Values estimated by a neural network for materials that may not exist

AlCo2Zr2 (P4/mbm) by ML-r²SCAN -> elastic tensor component C13 106 GPa
MgBa3S4 (I-42m) by ML-r²SCAN -> maximum e31,f 0.56 C m⁻²